These calculated values have been blurred a little, so none is exact.

Evaluating the interfacial segregation energy relative to bulk GaN for interfacial Al occupying Ga or In lattice sites in the In0.25Ga0.75N/GaN(0001) heterostructure (0.71 × 10¹⁴ atoms per square centimeter) with approximate DFT (r2SCAN) gives -0.10 eV.
Here the change in n-type Schottky barrier height for substitutional Sb on Ge site 3 of plane 5, with 2 Ge and 2 Si nearest neighbors, in sample 2 of an amorphous Ti0.50(Si,Ge)0.50 contact to Si0.5Ge0.5 is given by approximate r2SCAN (VASP, relaxed, spin orbit: False) as -0.68 eV.
Evaluating the binding energy of the complex (Fermi level in the middle of the gap, energy cost of separating the pair) for the La_Hf-P_Si complex in zircon-type HfSiO4 with approximate hybrid DFT (HSE06) gives about 0.5 eV.
System: the V_O-V_O complex in α-quartz GeO2 (remark: v_O–v_O(+4) may not be converged; v_O–v_O(+2) may not be converged); functional: approximate hybrid DFT (HSE06); E(+2/+4) - E_VBM: 2.39 eV.
Approximate r2SCAN (VASP, unrelaxed, k points: 2) predicts the segregation energy ΔE_seg vs. bulk for the a-Ti0.50(Si,Ge)0.50/Si0.5Ge0.5 interface with Ga replacing Ge at site 1 of the amorphous film (5 Ti and 1 Ge neighbours, sample 13) to be about -0.45 eV.
The predicted ΔE_seg per defect for the Cu Σ11(113) grain boundary with S substituted at the tight site, using approximate r2SCAN (VASP, on a learned potential's structure, cutoff ev: 450, mesh ang: 32), is 0.07 eV.
For O in place of As or P at the interface of In0.5Al0.5As on InP(001) (1.43×10¹⁴ per cm²), we find the approximate hybrid DFT (HSE06) interfacial segregation energy relative to bulk In0.5Al0.5As to be 0.5 eV.
Method: approximate HSE06 + SOC; property: conduction band discontinuity ΔEc (positive if higher in In0.25Al0.75P0.4375Sb0.5625); structure: the GaSb/In0.25Al0.75P0.4375Sb0.5625 heterojunction, coherently strained to (110)-oriented GaSb; value: about -0.06 eV.
The short answer is that the approximate hybrid DFT (HSE06) binding energy of the complex (neutral pair from neutral constituents, energy cost of separating the pair) for Be on Al's site next to Be on Al's site in wurtzite AlN (P63mc) is -0.28 eV.
Approximate hybrid DFT (HSE06) predicts the binding energy of the complex (neutral pair from neutral constituents, energy cost of separating the pair) for the C_N-O_N complex in h-BN to be about 3.6 eV.
